Estimated by a model fitted to DFT

estimated HSE06 run on diamond cubic Si (space group Fd-3m), vacancy of Si next to interstitial C (remark: shallow levels aren't counted) finished: (0/1-) thermodynamic transition level above the valence band edge = 0.93 eV